{"compound": "SiS2", "space_group": "P21/c", "system": "Pu on Si's site, in the growth that favours it most", "method": "ML-r2SCAN+rVV10 with HSE06 band edges", "remark": "further charges may be stable", "defect formation energy E^f for a mid-gap Fermi level [eV]": 1.92}
{"compound": "LaCrOS2(001) slab", "space_group": "Pnma", "system": "from the bulk band edges", "method": "ML-r2SCAN+U", "IP [eV]": 4.79}
{"compound": "SiO2", "space_group": "P3221", "system": "S on O's site", "method": "ML-r²SCAN", "remark": "further charges may be stable", "donor level (1+/0) above Ev [eV]": 1.42}
{"compound": "Zr3Ti3CoGe2", "space_group": "P-62m", "method": "ML-r²SCAN", "modulus of rigidity [GPa]": 69}
{"compound": "In (101)/monolayer ZrS2 contact", "method": "ML-r2SCAN+rVV10 with HSE06 band edges", "remark": "this method failed a lab check", "Ec − EF at the interface [eV]": 0.28}
{"compound": "LaPt5/Ge (110)", "method": "ML-r2SCAN with HSE06 band edges", "remark": "this method failed a lab check", "Ec − EF at the interface [eV]": 0.66}
{"compound": "Bi4MgCu3", "space_group": "P4/mmm", "method": "ML-r²SCAN", "bulk modulus K [GPa]": 56}
{"compound": "SiO2–AuBa interface", "method": "ML-r²SCAN", "remark": "a learned potential made the glass", "rigid work of separation [J/m^2]": 1.86}
{"compound": "GaP0.375As0.625/Ge interface grown on AlAs(001)", "method": "ML-HSE06 + SOC", "remark": "this method failed a lab check", "ΔEc (Ge relative to GaAs0.625P0.375) [eV]": -0.20}
{"compound": "Mg2Zn4SnGe2Pt3", "space_group": "P3m1", "method": "ML-r²SCAN", "predicted band-gap energy [eV]": 0.00}
{"compound": "glassy Si0.65Zr0.23Ta0.12O2.06", "method": "ML-r2SCAN+rVV10", "remark": "a learned potential made the glass", "ρ [g/cm3]": 3.49}
{"compound": "PbSnO3/BiAlO3 on Sr0.5Ca0.5HfO3(001)", "method": "an ML model of a dielectric-dependent hybrid + SOC", "remark": "this method failed a lab check", "ΔEv (PbSnO3 relative to BiAlO3) [eV]": 0.00}